| compound | method | n-type Schottky barrier height [eV] |
|---|---|---|
| Pt(001) coating on Si-terminated X1 oxyorthosilicate-type La2SiO5(010) | ML-r2SCAN+rVV10 with HSE06 band edges | 3.15 |
| Pb(001) on Li2SiO3(100) (lithium metasilicate structure) | ML-r2SCAN+rVV10 with HSE06 band edges | 3.68 |
| Cu3Au(111) on YAlO3(100) (orthorhombic perovskite structure) | ML-r2SCAN+rVV10 with HSE06 band edges | 3.48 |
| Cd(0001) coating on fluorite-type BaF2(110) | ML-r2SCAN+rVV10 with HSE06 band edges | 3.46 |